V4AlGe (space group P4/mmm) by ML-r2SCAN => color coordinate L* 78.4
BaIr2GaB (space group I4mm) by ML-r2SCAN => rms Fermi velocity ⟨v_F²⟩^(1/2) 4.12 ×10⁵ m/s
Al0.75Ga0.25As0.5625P0.4375/In0.0625Al0.625Ga0.3125As heterostructure, strained to InP (001) by ML-HSE06+SOC => estimated bandgap of Al0.75Ga0.25As0.5625P0.4375 1.44 eV
YAlAg6S6 (space group C2/c), (11-2) surface by ML-r2SCAN => estimated energy gap at the surface 1.25 eV
MnCr2O4 (space group P42/mbc), calculated at 300 K by ML-r²SCAN+U => lattice thermal conductivity at a grain size of 100 nm 12.0 W/m·K
Li2PbPuCl8 (space group P-1) by ML-r²SCAN+U => total magnetic moment per atom 0.333 Bohr magnetons per atom
KRh3Sn3 (space group Pmmn) by ML-r2SCAN => SOC-corrected cohesive energy 4.09 eV per atom
Sn12H32N2O9 (space group C2) by ML-r²SCAN+rVV10 shifted to the HSE06 gap => estimated excess of the optical onset over the energy gap 0.168 eV